Compound & Space group & Case & Functional & Remark & Result \\
\hline
AgCoSO$_{4}$F & P$\bar{1}$, triclinic & - & ML-hybrid DFT (HSE06) & - & ε$_{∞}$ 2.89 \\
junction between Ga$_{0.6875}$In$_{0.3125}$Sb and Ga$_{0.75}$Al$_{0.25}$Sb on InAs(001) & - & - & ML-HSE06 with spin–orbit coupling & this method failed a lab check & CBO (Al$_{0.25}$Ga$_{0.75}$Sb relative to In$_{0.3125}$Ga$_{0.6875}$Sb) 0.32 eV \\
HoTe(100)/HgF$_{2}$(111) & - & - & ML-r2SCAN+rVV10 with HSE06 band edges & this method failed a lab check; 4f levels left out & Schottky barrier to the conduction band -0.28 eV \\
junction between Pb$_{0.5}$Ca$_{0.5}$HfO$_{3}$ and NaSb$_{0.5}$Ta$_{0.5}$O$_{3}$ on YInO$_{3}$(001) & - & - & an ML model of a dielectric-dependent hybrid with spin–orbit coupling & this method failed a lab check & CBO (NaTa$_{0.5}$Sb$_{0.5}$O$_{3}$ relative to Ca$_{0.5}$Pb$_{0.5}$HfO$_{3}$) -1.04 eV \\
V2B3 on ZnTe(110) & - & - & ML-r2SCAN with HSE06 band edges & this method failed a lab check & Schottky barrier to the conduction band 0.99 eV \\
PdSi/AlGaN$_{2}$(000$\bar{1}$) & - & - & ML-r2SCAN with HSE06 band edges & this method failed a lab check & Schottky barrier to the conduction band 1.86 eV \\
Ti$_{2}$In$_{5}$/c-BN(001) & - & - & ML-r2SCAN with HSE06 band edges & this method failed a lab check & Schottky barrier to the conduction band 2.92 eV \\
BaInNaS$_{4}$ & Imma, orthorhombic & carriers: holes & ML-HSE06 with spin-orbit coupling where it matters, averaged at 300 K, over all directions & - & HSE06 mean hole effective mass m$_{h}$* 1.41 m₀ \\